Estimated by a model fitted to DFT

compound	symmetry	system	functional	remark	result
wurtzite BeO	P63mc	Ag on Be's site next to Mg on Be's site	ML-estimated DFT-HSE06	shallow levels aren't counted	(0/-1) thermodynamic transition level above the valence band edge 2.76 eV
beta-Ga2O3	C2/m, monoclinic	complex formed by C at the O position and Y at the Ga position	ML-estimated DFT-HSE06	shallow levels aren't counted	(+2/+1) thermodynamic transition level below the conduction band edge 1.75 eV
zinc-blende Si0.5Ge0.5	-	complex formed by As at the Si position and Ru at the Si position, modeled as an ordered alloy	ML-predicted DFT-HSE06	shallow levels aren't counted	(+1/0) thermodynamic transition level above the valence band edge 0.65 eV
4H-SiC	P6_3mc, hexagonal	complex formed by Bi at the C position and P at the C position	surrogate DFT-HSE06	-	binding energy (neutral defects, isolated defects minus complex) 0.88 eV
zinc-blende BAs	-	diffusion of B-site C via B vacancies, q=+2	ML-DFT-HSE06	-	migration barrier 3.64 eV
cuprite Cu2O	-	interstitial Ta diffusion, q=0	surrogate DFT-HSE06	-	migration barrier 0.99 eV
baddeleyite (ZrO2)	-	complex formed by Ge at the Zr position and Si at the Zr position	surrogate DFT-HSE06	-	binding energy (Fermi level at the host's own trapped hole's level, isolated defects minus complex) 0.43 eV
rutile TiO2	-	interstitial Mo diffusion, q=+2	ML-predicted DFT-r2SCAN	-	migration barrier 1.65 eV